{"formula": "melt-quenched amorphous Ti0.67Zr0.24Al0.09O1.955", "xc": "ML-r2SCAN with HSE06's shift", "remark": "a learned potential made the glass; this method failed a lab check", "predicted Tauc gap [eV]": 4.13}
{"formula": "monoclinic MoFe2(P2O7)2", "sg": "C2/c, No. 15", "xc": "ML-r2SCAN+U", "energy of formation [eV/atom]": -2.28}
{"formula": "melt-quenched amorphous SiYOxNy (Si:Y = 95:5, O:N = 66:34)", "xc": "ML-r2SCAN with HSE06's shift", "remark": "a learned potential made the glass; this method failed a lab check", "predicted Tauc gap [eV]": 5.18}
{"formula": "tetragonal YInSiS4", "sg": "I-4, No. 82", "xc": "ML-r2SCAN", "electronic permittivity by r2SCAN": 6.34}